{"formula": "trigonal As2Co2HfTa3", "sg": "P3m1", "xc": "ML-r2SCAN", "ratio of bulk to shear moduli (K/G)": 1.87}